* Pnma LaScO3(001) on P63mc CdSe(0001)A: ML-r2SCAN+rVV10 (remark: this method failed a lab check) ideal work of separation 0.8 J m⁻²
* cubic HfW2(100)/c-BN(100) interface: ML-r2SCAN+rVV10 (remark: this method failed a lab check) ideal work of separation 5.1 J m⁻²
* trigonal CaMg2Sb2(0001)/cubic CaO(100) interface: ML-r2SCAN+rVV10 (remark: this method failed a lab check) ideal work of separation 0.8 J m⁻²
* I4/m XeIF7(110) on Fd-3m Ge(100): ML-r2SCAN+rVV10 (remark: this method failed a lab check) ideal work of separation 1.6 J m⁻²
* Imm2 Cu2SnTe3(010) on F-43m CdTe(110): ML-r2SCAN+rVV10 (remark: this method failed a lab check) ideal work of separation 0.5 J m⁻²
* hexagonal WN(0001)/cubic TiIr3(111) interface: ML-r2SCAN+rVV10 (remark: this method failed a lab check) ideal work of separation 6.5 J m⁻²
* trigonal Pd3P2S8(0001)/fluorite-type HgF2(111) interface: ML-r2SCAN+rVV10 (remark: this method failed a lab check) ideal work of separation 0.3 J m⁻²
* trigonal SnSe2(0001)/rhombohedral ZrCl2(0001) interface: ML-r2SCAN+rVV10 (remark: this method failed a lab check) ideal work of separation 0.2 J m⁻²